These notes report only estimates from a machine-learned model of what the named methods would give, not calculations or measurements. Some random noise has been added.

Using estimated HSE06, we find that the pair binding energy (> 0 is attractive) for neutral pair from neutral constituents for the Ru–Pt complex (Ruᵢ–Ptᵢ) in α-Ge is about 1.2 eV.
The table lists the estimated HSE06 Eb (isolated defects minus complex) for neutral defects for Bi on Te's site next to W on Zn's site in ZnTe (F-43m) as 2.34 eV.
Our estimated HSE06 estimate of the binding energy (isolated defects minus complex) for neutral pair from neutral constituents for a Zr–S defect pair (Zr_Si–S_i) in alpha-quartz silicon(IV) oxide is 1.4 eV.
We consider the Co interstitial at the junction of Ti₅Si₃ (Mn5Si3 type) and Ge(100) (remark: an idealized interface), for which the estimated r2SCAN best-site segregation energy is about -2.9 eV.
In the case of interstitial Ru next to interstitial W in alpha-quartz GeO2 (P3121), the association energy (neutral pair from neutral constituents, > 0 is attractive) from estimated HSE06 is 3.05 eV.
System: a pair made of sulfur incorporated on the silicon sublattice and tungsten incorporated on the germanium sublattice (S_Si–W_Ge) in zinc-blende SiGe (ordered mixed crystal); functional: estimated HSE06; E_bind (neutral pair from neutral constituents, isolated defects minus complex): 1.47 eV.
System: a Cr_Mg-Sb_Mg pair in magnesium oxide (Fm-3m); functional: estimated HSE06; association energy (positive if bound) for neutral pair from neutral constituents: 1.5 eV.
Estimated r2SCAN puts the minimum segregation energy (interface minus semiconductor interior, at the most favourable site) for interstitial Mn located at the Si(100)/Ca₅Ge₃ (relaxed from COD 1525750) boundary (remark: an idealized interface) at -1.0 eV.
The estimated r2SCAN number for the interfacial segregation energy (energy at the preferred interface site, taking the semiconductor interior as zero) of the W interstitial at the interface that Si(111) forms with LaOs₂ (relaxed from COD 1537874) (remark: an idealized interface) is -1.16 eV.
In the estimated HSE06 description of Cl on C's site next to Cr on Si's site in 4H-SiC (P63mc), the binding energy (positive if they attract) (between neutral defects) is 3.4 eV.
Method: estimated r2SCAN; property: impurity-modified work of separation; structure: the Co(0001)/fluorite-type CaF₂(111) junction incorporating 6.6 atoms of Si per square nanometre (remark: not checked against measurements); value: about 0.3 J m-2.
For the silver-iron pair (Ag_Mg–Fe_i) in magnesia (Fm-3m), estimated HSE06 gives the binding energy (positive if they attract) (between neutral defects) as 5.11 eV.
For Ca(111)/N-terminated ε-Fe2N-type Ta₂N(112̄1) with H at 12.7 atoms per nm² between film and substrate (remark: this method has passed no lab check, and failed one on pairs that react), we find the estimated r2SCAN+rVV10 relaxed work of separation (cost per unit area of detaching the film, with the impurity on the more favourable face) to be 1.1 J m-2.
